Estimates for ideal, clean interfaces

a HfSi2(001) (Cmcm)/Ni2Si(101) (Pnma) stack was studied in ML-predicted r2SCAN+rVV10, where its interface separation energy equals 3.5 J/m^2.
a TaB2(10-12) (P6/mmm)/Ni3S2(21-31) (R32) stack was studied in ML-predicted r2SCAN+rVV10, where its interface separation energy equals 2.48 J/m^2.
Within ML-predicted r2SCAN+rVV10, a MgCu2(110) (Fd-3m)/Rh(100) (Fm-3m) stack is found to have an interface separation energy of 3.98 J/m^2.
Within ML-predicted r2SCAN+rVV10, a CuAl2(110) (I4/mcm)/Cs(111) (Im-3m) stack is found to have an interface separation energy of 0.88 J/m^2.
Within ML-predicted r2SCAN+rVV10, a Zn(10-10) (P63/mmc)/Mg2V2O7(010) (P-1) stack (remark: this method failed a lab check: work of separation) is found to have an interface separation energy of 0.47 J/m^2.
Within ML-predicted r2SCAN+rVV10, an Ag2SO4(111) (Fddd)/LiF(100) (Fm-3m) stack is found to have an interface separation energy of 0.4 J/m^2.
Within ML-predicted r2SCAN+rVV10, a SrTiN2(001) (P4/nmm)/PbTi3O7(001) (P21/m) stack is found to have an interface separation energy of 1.69 J/m^2.
Within ML-predicted r2SCAN+rVV10, a TiSe2(0001) (P-3m1)/ZrRh3(111) (Pm-3m) stack is found to have an interface separation energy of 1.94 J/m^2.
Within ML-predicted r2SCAN+rVV10, R-3m RbTmS2(0001) on P63/m Si3N4(0001) is found to have an interface separation energy of 0.74 J/m^2.
Within ML-predicted r2SCAN+rVV10, an InGaO3(0001) (P63/mmc)/TlErS2(0001) (R-3m) stack is found to have an interface separation energy of 0.26 J/m^2.
Within ML-predicted r2SCAN+rVV10, a ZrO2(101) (P42/nmc)/ScPtSb(110) (F-43m) stack is found to have an interface separation energy of 1.46 J/m^2.
Within ML-predicted r2SCAN+rVV10, a MoSi2(101) (I4/mmm)/LaTe(100) (Fm-3m) stack is found to have an interface separation energy of 1.7 J/m^2.